1. intermetallic Ta4VCo3 (space group I4/mcm): ML-DFT (r2SCAN) elastic tensor component C13 158 GPa
2. Ca4DyO(GaO3)3 (space group Cm): ML-r²SCAN shifted to the HSE06 gap n(0) 1.81